{"compound": "tetragonal Na₅CaCo₃SO₆", "space_group": "P4/mmm", "method": "ML-r²SCAN", "elastic constant (C12) [GPa]": 60}
{"compound": "orthorhombic V₅As", "space_group": "Cmmm", "method": "ML-r²SCAN", "daylight through a 10 nm film [%]": 18}
{"compound": "orthorhombic Zn₃InP₃", "space_group": "Pnma", "method": "ML-r²SCAN", "highest longitudinal phonon frequency at gamma [cm-1]": 353}
{"compound": "cubic ZrAu", "space_group": "Pm-3m", "system": "neutral point defect Vac_Zr, zirconium-rich environment", "method": "ML-r²SCAN", "unrelaxed formation energy [eV]": 1.7}
{"compound": "monoclinic YZn₄CdSn₂As₇", "space_group": "C2", "method": "ML-r2SCAN+rVV10", "vibrational free energy (298 K) [meV/atom]": -35}
{"compound": "Hf6Fe2Cu3B9", "space_group": "P3m1", "method": "ML-r²SCAN", "interband ε2 (1.5 eV)": 25}
{"compound": "triclinic NaCa₇(O₂)₈", "space_group": "P1", "method": "ML-r²SCAN", "estimated least direct gap slope with log volume [eV]": 0.4}
{"compound": "monoclinic HoNbS₆", "space_group": "Pm", "method": "ML-r2SCAN+rVV10 and r2SCAN", "total infrared intensity [km/mol]": 1397}